Surrogate-model predictions

ML-predicted HSE06 gives a germanium–rhenium defect pair (Ge_Si–Re_Si) in HfSiO4 (I4_1/amd) a binding energy (positive if they attract) (Ge_Si(-2) + Re_Si(0) → Ge_Si–Re_Si(-2)) of 0.56 eV.
surrogate HSE06 predicts that Ca on Si's site next to interstitial Be in Si2N2O (Cmc21) has a binding energy (positive if they attract) (Fermi level at the valence band's top) of 0.98 eV.
ML-estimated HSE06 predicts that an arsenic–carbon defect pair (As_N–C_i) in 2H-AlN (remark: shallow levels aren't counted) has a transition level above valence band (+2/+1) of 1.97 eV.
ML-predicted HSE06 gives a zinc–hydrogen defect pair (Zn_Al–H_i) in θ-Al2O3 (C2/m) (remark: shallow levels aren't counted) a transition level above valence band (0/-2) of 5.03 eV.
ML-HSE06 gives diffusion of interstitial chlorine in ZrSiO4 (I4_1/amd) (zircon-type, charge state +3) a migration barrier of 1.37 eV.
estimated HSE06 predicts that a magnesium–manganese defect pair (Mg_B–Mn_i) in hexagonal BN (remark: shallow levels aren't counted) has a transition level above valence band (+1/0) of 3.32 eV.
ML-HSE06 predicts that a magnesium–nickel defect pair (Mg_Ga–Ni_i) in wurtzite GaN has a binding energy (positive if they attract) (Mg_Ga(-1) + Ni_i(0) → Mg_Ga–Ni_i(-1)) of 0.31 eV.
ML-estimated HSE06 predicts that a chlorine–fluorine defect pair (Cl_F–F_i) in CaF2 (Fm-3m) (remark: shallow levels aren't counted) has a transition level above valence band (0/-1) of 2.9 eV.
ML-predicted HSE06 predicts that a carbon–iodine defect pair (C_S–I_S) in molybdenite (MoS2) (P6_3/mmc) has a binding energy (positive if they attract) (Fermi level at mid-gap) of 0.59 eV.
ML-predicted HSE06 gives an arsenic–copper defect pair (As_Hf–Cu_i) in ferroelectric orthorhombic HfO2 (remark: shallow levels aren't counted) a transition level above valence band (0/-2) of 4.54 eV.
ML-predicted HSE06 gives a silicon–strontium defect pair (Si_Cd–Sr_Cd) in zinc-blende CdTe a binding energy (positive if they attract) (Si_Cd(0) + Sr_Cd(0) → Si_Cd–Sr_Cd(0)) of 0.27 eV.
ML-estimated HSE06 predicts that Mg on Sc's site next to interstitial Be in cubic Sc2O3 (Ia-3) has a binding energy (positive if they attract) (between neutral defects) of 4.18 eV.
ML-HSE06 gives a carbon–tungsten defect pair (C_Se–W_i) in 2H-WSe2 (P6_3/mmc) a binding energy (positive if they attract) (between neutral defects) of 2.92 eV.
ML-estimated HSE06 gives a carbon–chromium defect pair (C_La–Cr_i) in hexagonal La2O3 (P-3m1) (remark: shallow levels aren't counted) a transition level above valence band (+3/+2) of 2.92 eV.
estimated r²SCAN gives Co migration by the interstitial mechanism in GeO2 (P42/mnm) (rutile, charge +3) a migration barrier of 2.14 eV.
estimated r²SCAN gives arsenic-vacancy-assisted migration of arsenic-site sulfur in AlAs (F-43m) (zinc-blende, charge state -1) a migration barrier of 2.6 eV.
surrogate HSE06 gives a germanium–phosphorus defect pair (Ge_Zr–P_O) in m-ZrO2 a binding energy (positive if they attract) (Ge_Zr(0) + P_O(-1) → Ge_Zr–P_O(-1)) of 1.53 eV.
ML-estimated HSE06 predicts that a carbon–carbon defect pair (C_O–C_Sn) in rutile SnO2 (remark: shallow levels aren't counted) has a transition level above valence band (+4/+2) of 1.73 eV.
ML-HSE06 predicts that a lanthanum–copper defect pair (La_Si–Cu_i) in 4H-SiC has a binding energy (positive if they attract) (between neutral defects) of 2.74 eV.
surrogate HSE06 gives an aluminum–magnesium defect pair (Al_Ga–Mg_Ga) in InGaZnO4 (P2/m) (chemically ordered alloy) a binding energy (positive if they attract) (Fermi level at mid-gap) of 0.04 eV.
surrogate HSE06 gives diffusion of interstitial arsenic in TiO2 (I4_1/amd) (anatase, charge state +1) a migration barrier of 1.08 eV.
ML-estimated HSE06 gives a strontium–oxygen defect pair (Sr_Si–O_i) in alpha-quartz SiO2 (P3_221) (remark: shallow levels aren't counted) a transition level above valence band (-1/-2) of 4.3 eV.
ML-HSE06 gives Re on Ga's site next to Sn on Ga's site in zinc-blende GaAs (F-43m) (remark: shallow levels aren't counted) a transition level above valence band (+2/+1) of 0.36 eV.
estimated HSE06 gives a selenium–yttrium defect pair (Se_O–Y_In) in cubic In2O3 (remark: shallow levels aren't counted) a transition level below conduction band (+4/+2) of 1.86 eV.